Machine-learning estimates, not calculations

At the ML-predicted r2SCAN+rVV10 level, R-3m CuInO$_{2}$(01-12) deposited on I4/mmm Tb$_{2}$O$_{2}$Te(101) shows a work of separation of 1.22 J/m².